Surrogate-model predictions

Al3Sc(111)/CaZrO3(001) stack / estimated r2SCAN+rVV10 (remark: this method failed a lab check: a work of adhesion's change between two substrates) / interfacial cleavage energy: 1.29 J m⁻²
cubic LaPd3(100) on a monoclinic Ag2SiS3(001) substrate / estimated r2SCAN+rVV10 (remark: this method failed a lab check: work of separation) / work of separation (WoS): 1.52 J m⁻²
cubic MgAu(100) on a high-temperature BaSiO3(001) substrate / estimated r2SCAN+rVV10 (remark: this method failed a lab check: work of separation) / work of separation (WoS): 0.71 J m⁻²
Fm-3m Ni(100) on P-3m1 La2O3(0001) / estimated r2SCAN+rVV10 (remark: this method failed a lab check: work of separation) / work of separation (WoS): 1.43 J m⁻²
tetragonal Nb4N5(100) on a cubic NdSe(100) substrate / estimated r2SCAN+rVV10 / work of separation (WoS): 1.95 J m⁻²
CrSi2-type TaGe2(10-10) on a face-centered cubic Pt(110) substrate / estimated r2SCAN+rVV10 / work of separation (WoS): 5.01 J m⁻²
hexagonal La(0001) on an orthorhombic RuAs2(101) substrate / estimated r2SCAN+rVV10 (remark: this method failed a lab check: work of separation) / work of separation (WoS): 3.11 J m⁻²
orthorhombic SrSn(111) on a body-centered cubic W(110) substrate / estimated r2SCAN+rVV10 / work of separation (WoS): 2.43 J m⁻²
tetragonal Cu2ZnSnSe4(001) on an orthorhombic SrSnO3(101) substrate / estimated r2SCAN+rVV10 / work of separation (WoS): 1.62 J m⁻²
stannite-type Cu2CdGeTe4(110) on a rhombohedral KYS2(10-14) substrate / estimated r2SCAN+rVV10 / work of separation (WoS): 0.53 J m⁻²
CsCl-type TbMg(110) on a hexagonal Na3Sb(10-10) substrate / estimated r2SCAN+rVV10 (remark: this method failed a lab check: work of separation) / work of separation (WoS): 0.52 J m⁻²
Pm-3m CoAl(110) on Pm-3m SrZrO3(100) / estimated r2SCAN+rVV10 (remark: this method failed a lab check: work of separation) / work of separation (WoS): 1.7 J m⁻²
P63/mmc Ti(10-11) on P-3m1 ZrTe2(0001) / estimated r2SCAN+rVV10 / work of separation (WoS): 1.95 J m⁻²
Fm-3m LuS(100) on Fd-3m LuRh2(100) / estimated r2SCAN+rVV10 / work of separation (WoS): 2.72 J m⁻²
cubic TiC(100) on an orthorhombic TcP3(100) substrate / estimated r2SCAN+rVV10 (remark: this method failed a lab check: work of separation) / work of separation (WoS): 1.73 J m⁻²
wurtzite-kesterite Ag2ZnSiS4(010) on a wurtzite-stannite Cu2MgSiS4(010) substrate / estimated r2SCAN+rVV10 / work of separation (WoS): 0.77 J m⁻²